| crystal | symmetry | system | method | remark | result |
|---|---|---|---|---|---|
| Nb$_{3}$Pt–BeTe(001) interface | - | - | ML-r2SCAN meta-GGA | - | interface energy 1.1 J/m² |
| VO$_{2}$(OH) | Fdd2, orthorhombic | - | ML-r2SCAN meta-GGA | - | mean electron effective mass 4 electron masses |
| HfTiO$_{4}$ | P$\bar{1}$, triclinic | substitutional Cl impurity at the O site | ML-r²SCAN with HSE06 band edges | further charges may be stable | transition level above valence band (+1/0) 3.9 eV |
| Tm$_{3}$GaN | Pm$\bar{3}$m, cubic | - | ML-r2SCAN meta-GGA | - | resistivity at 300 K 25 μΩ cm |
| Hf$_{2}$Ta$_{3}$Ge$_{4}$ | P2$_{1}$/c, monoclinic | (102)-oriented surface | ML-r2SCAN meta-GGA | - | work function 4.2 eV |
| NiSb–Si(111) interface, with interfacial S | - | - | ML-r2SCAN meta-GGA | - | interface energy 0.3 J/m² |
| Zr2RuPt | P4/mmm | - | ML-r2SCAN meta-GGA | - | bulk modulus 184 GPa |
| CuGaS$_{2}$ | I$\bar{4}$2d, tetragonal | substitutional Sc impurity at the Cu site | ML-HSE06 hybrid DFT | further charges may be stable | transition level above valence band (+1/0) 1.7 eV |
| BaLaAuSeS$_{2}$ | Cmcm, orthorhombic | substitutional B impurity at the S site, under the most favorable growth conditions for the defect | ML-r²SCAN+rVV10 with HSE06 band edges | further charges may be stable | formation energy with Fermi level in mid gap 5.2 eV |
| SrZr$_{2}$Al$_{6}$ | P4/mmm, tetragonal | - | ML-r2SCAN meta-GGA | - | bulk modulus 78 GPa |
| amorphous Al24Te76 | - | - | ML-r²SCAN+rVV10 | a learned potential made the glass | Young's modulus 22 GPa |
| bilayer TaOsTe4 | - | - | ML-r²SCAN+rVV10 | this method failed a lab check | work of separation 0.36 J/m² |
| La$_{4}$Co$_{3}$NiGe$_{4}$ | P$\bar{4}$m2, tetragonal | - | ML-r2SCAN meta-GGA | - | bulk modulus 64 GPa |
| crystalline TiN/amorphous HfO$_{2}$ stack | - | - | ML-r2SCAN meta-GGA | a learned potential made the glass | unrelaxed work of separation 1.8 J/m² |
| CoOs$_{3}$ | P6$_{3}$/mmc, hexagonal | (10$\bar{1}$0)-oriented surface | ML-r2SCAN meta-GGA | - | work function 5.1 eV |
| Ag(001)–Li$_{3}$PO$_{4}$(110) (lithiophosphate structure) interface | - | - | ML-r²SCAN+rVV10 with HSE06 band edges | - | electron barrier 4.6 eV |
| Ti6MnPd4O17 | P-1 | - | ML-r²SCAN+U | - | bulk modulus 177 GPa |
| LaYAl$_{4}$As$_{6}$ | Cmc2$_{1}$, orthorhombic | - | ML-r2SCAN meta-GGA | - | mean electron effective mass 0.5 electron masses |
| film of tetragonal V$_{8}$N(110) on cubic Mo$_{3}$Si(100) | - | - | ML-r²SCAN+rVV10 | this method failed a lab check | work of separation 5.5 J/m² |
| InAs0.3125P0.6875/In0.25Ga0.75As0.25Sb0.75 on GaAs(001) | - | - | ML-HSE06+SOC | this method failed a lab check | electron barrier from the first layer into the second 0.3 eV |
| cubic C(110)/orthorhombic BaZnF$_{4}$(010) heterointerface | - | - | ML-r²SCAN+rVV10 with HSE06 band edges | - | valence offset (film less substrate) 2.5 eV |
| ScSb$_{3}$O$_{9}$ | P2$_{1}$/m, monoclinic | - | ML-r2SCAN meta-GGA | - | mean lattice thermal conductivity with one isotope of each element at 300 K by the Boltzmann equation in r2SCAN 18 W/(m K) |
| Y$_{2}$NiO$_{2}$Ge | P$\bar{6}$m2, hexagonal | (11$\bar{2}$1)-oriented surface | ML-r2SCAN meta-GGA | - | work function 3.3 eV |
| TiO$_{2}$ | I4$_{1}$/amd, tetragonal | substitutional F impurity at the O site, under the most favorable growth conditions for the defect | ML-r²SCAN with HSE06 band edges | further charges may be stable | formation energy with Fermi level in mid gap -1.8 eV |
| film of cubic CsPbBr$_{3}$(100) on InSe(0001) [P$\bar{6}$m2] | - | - | ML-r²SCAN+rVV10 | this method failed a lab check | work of separation 0.2 J/m² |
| La3NSe3 | Pmma | - | ML-r2SCAN meta-GGA | - | shear modulus 23 GPa |
| F in hcp Co at 800 K | - | - | ML-r2SCAN meta-GGA | - | free energy of segregation to grain boundaries -1.1 eV |
| V$_{2}$CrF$_{6}$ | R3m, rhombohedral | - | ML-r²SCAN+U | without LO-TO splitting | highest zone-center phonon frequency 515 cm⁻¹ |
| In(101) on Ga2O3(0001) (corundum structure) | - | - | ML-r²SCAN+rVV10 with HSE06 band edges | - | electron barrier 1.3 eV |
| Mg2GeO4 | Imma | interstitial H, in the growth that favours it most | ML-r²SCAN with HSE06 band edges | further charges may be stable | formation energy with Fermi level in mid gap 0.5 eV |
| BaSrGe$_{3}$Pt | P4/mmm, tetragonal | - | ML-r2SCAN meta-GGA | - | resistivity at 300 K 60 μΩ cm |
| GaAs/ZnS0.125Se0.875 on GaAs(001) | - | - | ML-HSE06+SOC | this method failed a lab check | electron barrier from the first layer into the second 0.1 eV |